# Surrogate-model predictions for possibly hypothetical materials

When the (10-1) surface of Cu3ZnO4 (space group P2/c) is calculated with ML-r²SCAN+U, the surface energy γ is 1.0 J/m2. We ran ML-r²SCAN+rVV10 on a (24-1)-oriented AsTaO4 surface (space group No. 15) and found that its surface energy γ is 0.6 J/m2. We ran ML-DFT-r2SCAN on a (102)-oriented intermetallic CuZnIn2 surface (space group No. 38) and found that its surface energy γ is 0.6 J/m2. We ran ML-DFT-r2SCAN on a (100)-oriented Fe3Ge4Si3 surface (space group No. 229) and found that its surface energy γ is 1.2 J/m2. When the (21-31) surface of Zr3PtC2 (zirconium platinum carbide) (space group No. 187) is calculated with ML-DFT-r2SCAN, the surface energy γ is 1.9 J/m2. We ran ML-DFT-r2SCAN on the (001) surface of YTh4SnAsSe12 (space group C2/m) and found that its surface energy γ is 0.2 J/m2. When a (11-20)-oriented W2Si3As3S4 surface (space group No. 147) is calculated with ML-DFT-r2SCAN, the surface energy γ is 1.5 J/m2. When a (21-1)-oriented Bi4TeSe5 surface (space group No. 11) is calculated with ML-r²SCAN+rVV10, the surface energy γ is 0.3 J/m2. We ran ML-DFT-r2SCAN on a (100)-oriented intermetallic Sr3Pd4Al4 surface (space group No. 217) and found that its surface energy γ is 1.1 J/m2. When a (001)-oriented YTaRhCrSb2 surface (space group No. 24) is calculated with ML-DFT-r2SCAN, the surface energy γ is 1.4 J/m2. When a (0001)-oriented intermetallic MnFe4In surface (space group No. 164) is calculated with ML-DFT-r2SCAN, the surface energy γ is 1.5 J/m2. We ran ML-DFT-r2SCAN on the (01-1) surface of Zn2Ti3O8 (zinc titanium oxide) (space group No. 2) and found that its surface energy γ is 0.9 J/m2.